Output of a DFT surrogate for known or invented materials (not calculations)

- rubidium cadmium trichloride in P6₃/mmc, rubidium antisite on the cadmium site, in the growth regime where the defect forms most readily: ML-r²SCAN+rVV10 with HSE06 band edges (remark: further charges may be stable) midgap formation energy 1.44 eV
- Ag₄Po₂SbI₈Cl₅ in I4/m: ML-r²SCAN+rVV10 electron band mass 0.84 m₀
- interface of In₀.₄₃₇₅Ga₀.₅₆₂₅As with In₀.₀₆₂₅Ga₀.₉₃₇₅As₀.₆₈₇₅P₀.₃₁₂₅, (001) orientation, at the in-plane lattice constant of GaAs: ML-HSE06 + SOC (remark: this method failed a lab check) barrier height for holes going from the first layer to the second layer 0.27 eV
- amorphous Si74H11N15 at 1.966 g/cm³: ML-r²SCAN+rVV10 (remark: a learned potential made the glass) E 83 GPa